Estimated by a model fitted to DFT

## rock-salt neodymium monosulfide (100)/tetragonal titanium diantimonide (110) interface
surrogate r²SCAN+rVV10 results
work of separation W_sep: 1.27 J/m^2

## I4/mmm Pa(101) on Ccce AuSn4(001)
surrogate r²SCAN+rVV10 results
work of separation W_sep: 2.49 J/m^2

## hexagonal LaZn5 (0001)/α-V3S (110) interface
surrogate r²SCAN+rVV10 results
work of separation W_sep: 2.61 J/m^2

## cubic V3Sb (110)/hexagonal ruthenium (0001) interface
surrogate r²SCAN+rVV10 results
work of separation W_sep: 5.54 J/m^2

## lithium (110) on tantalum pentoxide (111) (B-type pentoxide type)
surrogate r²SCAN+rVV10 results
remark: this method failed a lab check: a work of adhesion's change between two substrates
work of separation W_sep: 1.87 J/m^2

## L12 ThRh3 (111)/hexagonal palladium monotelluride (10-10) interface
surrogate r²SCAN+rVV10 results
work of separation W_sep: 2.48 J/m^2

## hexagonal zinc (0001)/orthorhombic Nb5B6 (010) interface
surrogate r²SCAN+rVV10 results
work of separation W_sep: 3.41 J/m^2

## tetragonal zirconia (100)/cubic dysprosium oxide (110) interface
surrogate r²SCAN+rVV10 results
work of separation W_sep: 3.14 J/m^2

## Pnnm Ti2Se(100) on P4/nmm ZrS(001)
surrogate r²SCAN+rVV10 results
work of separation W_sep: 2.05 J/m^2

## palladium (111) on dititanium nitride (111) (anti-rutile type)
surrogate r²SCAN+rVV10 results
remark: this method has passed no lab check, and failed one on pairs that react
work of separation W_sep: 4 J/m^2

## cubic ZrRu (100)/Cu3Au-type PaIr3 (100) interface
surrogate r²SCAN+rVV10 results
work of separation W_sep: 5.67 J/m^2

## P21/m Ir4Si5(001) on R-3m PtCoO2(01-12)
surrogate r²SCAN+rVV10 results
work of separation W_sep: 2.99 J/m^2

## fcc gold (110)/η′-Cu6Sn5 (100) interface
surrogate r²SCAN+rVV10 results
work of separation W_sep: 2.29 J/m^2

## cubic SrMg (111)/fcc aluminum (111) interface
surrogate r²SCAN+rVV10 results
work of separation W_sep: 1.5 J/m^2

## P-6m2 WN(10-10) on I4/mmm In(101)
surrogate r²SCAN+rVV10 results
work of separation W_sep: 0.91 J/m^2

## cubic LiZn (110)/hexagonal hafnium (10-10) interface
surrogate r²SCAN+rVV10 results
work of separation W_sep: 2.53 J/m^2

## hexagonal ruthenium (10-11)/hexagonal vanadium aluminum carbide (0001) interface
surrogate r²SCAN+rVV10 results
work of separation W_sep: 6.33 J/m^2

## tetragonal pentamolybdenum trisilicide (100)/hexagonal magnesium diboride (10-10) interface
surrogate r²SCAN+rVV10 results
work of separation W_sep: 5.01 J/m^2

## cubic ZrRu (110)/trigonal tin diselenide (0001) interface
surrogate r²SCAN+rVV10 results
remark: this method failed a lab check: work of separation
work of separation W_sep: 2.81 J/m^2

## P63/mmc VP(10-10) on Pnma Cr3C(010)
surrogate r²SCAN+rVV10 results
work of separation W_sep: 4.64 J/m^2

## Pm-3n Nb3Au(110) on P63/mmc Ti(10-11)
surrogate r²SCAN+rVV10 results
work of separation W_sep: 4.44 J/m^2

## NaTl-type LiGa (110)/B2 HoMg (110) interface
surrogate r²SCAN+rVV10 results
work of separation W_sep: 1.77 J/m^2

## hexagonal magnesium telluride (11-20)/orthorhombic Ag2BaSnS4 (100) interface
surrogate r²SCAN+rVV10 results
work of separation W_sep: 0.69 J/m^2

## cubic dititanium carbide (111)/cubic PtAl (111) interface
surrogate r²SCAN+rVV10 results
work of separation W_sep: 4.6 J/m^2

## tetragonal pentatantalum trisilicide (110)/chalcopyrite silver aluminum telluride (110) interface
surrogate r²SCAN+rVV10 results
remark: this method failed a lab check: work of separation
work of separation W_sep: 2.17 J/m^2

## Ce(111) on TaN(001) (rock salt structure)
surrogate r²SCAN+rVV10 results
remark: this method has passed no lab check, and failed one on pairs that react
work of separation W_sep: 2.66 J/m^2

## β-Mo2N (100)/hexagonal zinc sulfide (0001)B interface
surrogate r²SCAN+rVV10 results
remark: this method failed a lab check: work of separation
work of separation W_sep: 1.31 J/m^2

## hcp lutetium (10-11)/orthorhombic Y4C5 (100) interface
surrogate r²SCAN+rVV10 results
work of separation W_sep: 2.36 J/m^2

## Cr(110) on B-ended TaB2(0001) (aluminium diboride structure)
surrogate r²SCAN+rVV10 results
remark: this method has passed no lab check, and failed one on pairs that react
work of separation W_sep: 4.65 J/m^2

## Fm-3m RbBr(110) on Fm-3m BaF2(110)
surrogate r²SCAN+rVV10 results
work of separation W_sep: 0.31 J/m^2

## P-3m1 SnSe2(0001) on Fm-3m Xe(111)
surrogate r²SCAN+rVV10 results
work of separation W_sep: 0.15 J/m^2

## P-421c Pd4S(001) on I4/mmm In(001)
surrogate r²SCAN+rVV10 results
work of separation W_sep: 3.22 J/m^2